{"formula": "SrS2Si2N2", "sg": "C2/c", "case": "(001) slab, from the bulk band edges", "xc": "ML-HSE06", "VBM depth below vacuum [eV]": 5.85}
{"formula": "K6Na14ZnTl18 intermetallic", "sg": "Pm-3", "case": "(111) slab, from the bulk band edges", "xc": "ML-HSE06", "VBM depth below vacuum [eV]": 2.77}
{"formula": "SrVO3Cl", "sg": "Pnma", "case": "(100) surface, from the bulk band edges", "xc": "ML-HSE06", "VBM depth below vacuum [eV]": 8.15}
{"formula": "Y6MoO12 (yttrium molybdenum oxide)", "sg": "R-3", "case": "(11-20) slab, from the bulk band edges", "xc": "ML-HSE06", "VBM depth below vacuum [eV]": 4.93}
{"formula": "Sr2SnO4", "sg": "P42/ncm", "case": "(100) surface, from the bulk band edges", "xc": "ML-r2SCAN", "VBM depth below vacuum [eV]": 6.32}
{"formula": "CaHgO2 (calcium mercury oxide)", "sg": "R-3m", "case": "(11-26) slab, from the bulk band edges", "xc": "ML-r2SCAN", "VBM depth below vacuum [eV]": 5.50}
{"formula": "Si", "sg": "Fd-3m", "case": "(100) slab, from the bulk band edges", "xc": "ML-r2SCAN", "VBM depth below vacuum [eV]": 5.19}
{"formula": "TiBiSbO6", "sg": "P-31c", "case": "(10-10) slab, from the bulk band edges", "xc": "ML-HSE06", "VBM depth below vacuum [eV]": 6.39}
{"formula": "ScGa2F9 (scandium gallium fluoride)", "sg": "P-42_1c", "case": "(101) slab, from the bulk band edges", "xc": "ML-r2SCAN", "VBM depth below vacuum [eV]": 11.14}
{"formula": "SrB2Te2Se2", "sg": "Cccm", "case": "(011) slab, from the bulk band edges", "xc": "ML-r2SCAN+rVV10", "VBM depth below vacuum [eV]": 5.43}
{"formula": "RuSO3", "sg": "Pbca", "case": "(100) slab, from the bulk band edges", "xc": "ML-r2SCAN", "VBM depth below vacuum [eV]": 5.67}
{"formula": "Sr5Ge2O8F2", "sg": "P2_1/c", "case": "(10-2) slab, from the bulk band edges", "xc": "ML-r2SCAN", "VBM depth below vacuum [eV]": 5.35}
{"formula": "ZnCu2SiTe4", "sg": "I-42m", "case": "(001) slab, from the bulk band edges", "xc": "ML-r2SCAN+rVV10", "VBM depth below vacuum [eV]": 4.46}
{"formula": "La3VO7 (lanthanum vanadium oxide)", "sg": "Cmcm", "case": "(001) slab, from the bulk band edges", "xc": "ML-HSE06", "VBM depth below vacuum [eV]": 6.17}
{"formula": "Mn9Sc6Ge3Br2O23", "sg": "P2_1", "case": "(100) slab, from the bulk band edges", "xc": "ML-r2SCAN", "VBM depth below vacuum [eV]": 5.12}
{"formula": "InLa5N6 (indium lanthanum nitride)", "sg": "C2/m", "case": "(131) slab, from the bulk band edges", "xc": "ML-r2SCAN", "VBM depth below vacuum [eV]": 3.03}